Estimated by a model fitted to DFT

tetragonal SrTiO3 (I4/mcm), Si on Sr's site next to interstitial Ni; ML-HSE06 hybrid DFT; binding energy of the complex (positive means attraction) for Fermi level at the host's own trapped hole's level 0.56 eV
diamond cubic Si, oxygen–chlorine complex (O$_{\mathrm{i}}$–Cl$_{\mathrm{i}}$); ML-predicted HSE06 hybrid DFT; binding energy of the complex (positive means attraction) for (Cl$_{\mathrm{i}}$-O$_{\mathrm{i}}$)$^{•}$ formed from Cl$_{\mathrm{i}}^{•}$ + O$_{\mathrm{i}}^{×}$ 0.72 eV